Properties predicted by machine learning for real and hypothetical materials:

We ran ML-r²SCAN with HSE06 band edges on the Mg$_\text{Cu}$ defect in CuGa$_{2}$AsS$_{2}$ (I-4m2, no. 119) (in the growth that favours it most) (remark: further charges may be stable) and found that its defect formation energy at the valence band maximum (q = 0) is 0.79 eV.